Within ML-r2SCAN+rVV10, Sc2TiSnO6 (C2/m) is found to have an estimated E_gap of 1.92 eV.